Estimates for ideal, clean interfaces

At the ML-r²SCAN+rVV10 level, the lanthanum(001)/yttrium hexaboride (111) (calcium hexaboride structure) interface (remark: this method has passed no lab check, and failed one on pairs that react) shows a work of separation of 2.14 J m⁻².